Machine-learning estimates for known or invented materials (not calculations).

| Compound | Symmetry | Case | Method | Mean electron effective mass [electron masses] |
|---|---|---|---|---|
| CaO11P4 | Cmce, orthorhombic | - | ML-r²SCAN | 0.57 |
| F7Rb3Si | P4/mbm, tetragonal | - | ML-r²SCAN | 0.53 |
| BiKSSe | R3m, rhombohedral | - | ML-r²SCAN+rVV10 | 0.264 |
| C17H13Cl2IO4 | P-1 | - | ML-r²SCAN+rVV10 | 8.6 |
| Bi2O11Zr4 | C2/m, monoclinic | - | ML-HSE06 with spin-orbit coupling where it matters | 0.96 |
| K2NaCrBr6 | P21/c | - | ML-r²SCAN+U+rVV10 | 5.1 |
| BaAgAlF6 | C2 | - | ML-r²SCAN | 0.64 |
| O8S2TlY | R-3, rhombohedral | - | ML-r²SCAN+U | 1.51 |
| O6OsPoZr | Pmm2, orthorhombic | - | ML-r²SCAN+U | 2.8 |
| La3AsO3 | C2/m | - | ML-r²SCAN | 1.60 |
| PSScSe3 | P-1, triclinic | - | ML-r²SCAN+rVV10 | 0.91 |
| Ba2O11P2Pr2Ru | P21/m, monoclinic | carriers: electrons | ML-HSE06 with spin-orbit coupling where it matters, over all directions | 4.7 |
| AcBi(PO4)2 | P-3 | - | ML-r²SCAN | 1.32 |
| TiSnS3 | Pnma | - | ML-r²SCAN+rVV10 | 1.05 |
| Na3La2PuTe6 | C2/m | - | ML-r²SCAN+rVV10 | 18.9 |
| B2BaC6 | Fmm2, orthorhombic | - | ML-r²SCAN | 0.33 |
| Cl4I8K2Na5Rb5 | Cmmm, orthorhombic | - | ML-r²SCAN+rVV10 | 0.38 |
| Br9Nb2Rb3 | P42/mnm, tetragonal | - | ML-r²SCAN+rVV10 | 7.5 |
| KS4Sc2Tl | P-6m2, hexagonal | - | ML-r²SCAN | 1.05 |
| AsCd2Se2Y | R3m, rhombohedral | - | ML-r²SCAN+rVV10 | 0.189 |
| Cl6K2Na3Tl | C2/m, monoclinic | - | ML-r²SCAN+rVV10 | 0.94 |
| Sr3Ca15Sn7Te4S21 | C2/c | - | ML-r²SCAN+rVV10 | 0.34 |
| CuF8Li6 | I4/mmm, tetragonal | - | ML-r²SCAN | 12.0 |
| CdZnSb4 | F222 | - | ML-r²SCAN+rVV10 | 0.121 |
| Na3RbTh2Te6 | C2/m | - | ML-r²SCAN+rVV10 | 0.83 |
| B3LiO5 | P21, monoclinic | - | ML-r²SCAN | 0.73 |
| LaYMg4H14 | I-4m2 | - | ML-r²SCAN | 0.99 |
| Cd18Sn2Te3Se10S9 | C2/m | - | ML-r²SCAN+rVV10 | 0.142 |
| P2Rb2S7Y | C2, monoclinic | - | ML-r²SCAN+rVV10 | 1.16 |
| As2Ni3Se8 | Cmce, orthorhombic | - | ML-r²SCAN+U | 0.63 |
| Ba3NpO9Zr2 | P-3m1, trigonal | - | ML-r²SCAN | 5.3 |
| KNP2Zn4 | R-3m, rhombohedral | - | ML-r²SCAN+rVV10 | 0.252 |